Estimates from a network trained on simulations for materials that may not exist (not calculations):

We ran ML-r2SCAN on amorphous (SiO₂)₀.₄₈₄(MgO)₀.₄₄₁(Al₂O₃)₀.₀₇₅ (remark: a learned potential made the glass) and found that its predicted electronic band gap taking tail states into account is 4.25 eV.